Estimates from a network trained on simulations for known or invented materials (not calculations).

We ran ML-DFT (r2SCAN) on B1 C4 Ge3 Sc6 Ti3 (P63/mcm) and found that its plasmonic quality factor −ε_1/ε_2 at 633 nm is 0.00. When Al1 Cu3 Ir21 Ni9 (I-4) is calculated with ML-DFT (r2SCAN), the average interband ε₂ between 800 and 2500 nm is 94.3. We ran ML-DFT (r2SCAN) on Al1 La2 Rh5 (Pbam) and found that its hyperbolic bandwidth is 0.000 eV. When Be1 Cu1 Ga2 Zn4 (Pmm2) is calculated with ML-DFT (r2SCAN), the ρ × λ (worst axis) is 19.3 ×10⁻¹⁶ Ω m². When a (0 0 1) slab of tetragonal lanthanum niobate is calculated with ML-DFT (r2SCAN), the predicted surface gap is 4.56 eV. We ran ML-DFT (r2SCAN) on Be4 Gd2 Ni7 Zn3 (R3m) and found that its imaginary part of the interband dielectric function at 1 eV is 40.9. We ran ML-DFT (r2SCAN) on O7 Pd1 Pr2 Ti1 (C2/c) (absolute temperature 300 K) and found that its lattice heat diffusivity is 1.39 mm²/s. When a film of BaAg5 (11-21) on W2C (101) is calculated with ML-r2SCAN+rVV10, the Φ(BaAg5) − Φ(W2C) is -0.92 eV. When titanium monotelluride (P63/mmc) is calculated with ML-DFT (r2SCAN), the electronic density of states N(E_F) with SO coupling is 0.525 per eV per atom. We ran ML-DFT (r2SCAN) on Ir1 Mn1 Mo1 Sn1 (F-43m) and found that its total solar absorptance of an opaque surface is 48.6 %. When amorphous Ta48P26Si20Zr6 oxide is calculated with ML-r2SCAN+rVV10 (remark: a learned potential made the glass), the average number of nearest neighbors per cation is 4.86. When Ca1 S3 Se10 Sr12 (P4/mmm) is calculated with ML-r2SCAN with spin–orbit coupling, the linear spin-splitting coefficient of the conduction band is 0.0000 eV Å.